Surrogate-model predictions

BeTe (110) (F4̄3m)/YScO₃ (100) (Pnma) by ML-r2SCAN+rVV10 → interface separation energy 1.7 J/m²
P6/mmm NbAu2(10-10) on P21/c La2SiO5(010) by ML-r2SCAN+rVV10 (remark: this method failed a lab check: work of separation) → interface separation energy 1.8 J/m²
V₂GaC (0001) (P6₃/mmc)/CuInO₂ (011̄2) (R3̄m) by ML-r2SCAN+rVV10 (remark: this method failed a lab check: work of separation) → interface separation energy 2.9 J/m²
TaB (111) (Cmcm)/AlN (112̄0) (P6₃mc) by ML-r2SCAN+rVV10 (remark: this method failed a lab check: work of separation) → interface separation energy 2.2 J/m²
ZnF₂ (100) (P4₂/mnm)/SnF₄ (001) (I4/mmm) by ML-r2SCAN+rVV10 → interface separation energy 0.2 J/m²
Ti₂Se (110) (Pnnm)/MoTe₂ (0001) (P6₃/mmc) by ML-r2SCAN+rVV10 (remark: this method failed a lab check: work of separation) → interface separation energy 1.3 J/m²
Ru (0001) (P6₃/mmc)/PtS (101) (P4₂/mmc) by ML-r2SCAN+rVV10 (remark: this method failed a lab check: work of separation) → interface separation energy 2.8 J/m²
Ag₂BaS₂ (0001) (P3̄m1)/CdP₂ (100) (Pna2₁) by ML-r2SCAN+rVV10 → interface separation energy 0.8 J/m²